Learned estimates of DFT results for real and hypothetical materials (not simulated directly).

1. BiNbTeO5 (C2/c), (110) surface, from the bulk band edges: ML-r2SCAN+U ionization energy 5.40 eV
2. PbCu3TeO7 (Pnma), (010) slab, from the bulk band edges: ML-r2SCAN ionization energy 5.43 eV
3. Sr3CoON2 (P4/mmm), (001) slab, from the bulk band edges: ML-r2SCAN ionization energy 2.31 eV
4. Y2CuIrO6 (P2_1/c), (10-1) slab, from the bulk band edges: ML-HSE06 ionization energy 5.47 eV
5. Ca4Mg2As6O21 (P-1), (01-2) slab, from the bulk band edges: ML-r2SCAN ionization energy 7.85 eV
6. LiMnCl4 (P-1), (01-1) slab, from the bulk band edges: ML-HSE06 ionization energy 8.29 eV
7. OsVO4 (I41md), (310) surface, from the bulk band edges: ML-HSE06 ionization energy 6.37 eV
8. Lu3AsSe3 (I4_132), (100) slab, from the bulk band edges: ML-r2SCAN+rVV10 ionization energy 4.98 eV
9. FeMnCl4 (P-1), (1-10) slab, from the bulk band edges: ML-HSE06 ionization energy 7.06 eV
10. Cd3TeSe2 (Fdd2), (111) surface, from the bulk band edges: ML-r2SCAN ionization energy 5.79 eV
11. Ba5Ru2O10 (P6_3/mmc), (10-10) slab, from the bulk band edges: ML-r2SCAN ionization energy 3.02 eV
12. ordered Y2Hf1.875Zr0.125O7 (R-3m), (10-14) slab, from the bulk band edges: ML-r2SCAN+U ionization energy 5.78 eV
13. BiSbTe3 (R3m), (11-20) slab, from the bulk band edges: ML-r2SCAN ionization energy 4.80 eV
14. LaBiOTe2 (P4/nmm), (102) surface, from the bulk band edges: ML-r2SCAN+U ionization energy 4.80 eV
15. CaZnSi2P4 (I-4), (110) surface, from the bulk band edges: ML-r2SCAN+rVV10 ionization energy 4.88 eV
16. ordered Ge0.5Sn0.5F3 (P2/c), (001) slab, from the bulk band edges: ML-HSE06 ionization energy 8.47 eV
17. FeRuSbO6 (P4_2nm), (110) slab, from the bulk band edges: ML-r2SCAN ionization energy 6.65 eV
18. CaInAlO4 (Cmcm), (001) slab, from the bulk band edges: ML-r2SCAN ionization energy 5.59 eV
19. Sn8As7PC8O8F8 (I2_12_12_1), (102) slab, from the bulk band edges: ML-r2SCAN+rVV10 ionization energy 5.41 eV
20. aluminium selenite (Al2(SeO3)3) (P6_3/m), (0001) slab, from the bulk band edges: ML-HSE06 ionization energy 7.39 eV
21. AgBa2AlS4 (I-42m), (110) slab, from the bulk band edges: ML-r2SCAN+rVV10 ionization energy 3.96 eV
22. PbTe2S6 (C2/m), (100) surface, from the bulk band edges: ML-r2SCAN+rVV10 ionization energy 5.76 eV
23. Y2Cu(SO4)2(TeO3)2 (P-1), (-113) slab, from the bulk band edges: ML-HSE06 ionization energy 8.10 eV
24. sodium lutetium tetrafluoride (NaLuF4) (P3), (11-20) slab, from the bulk band edges: ML-HSE06 ionization energy 10.24 eV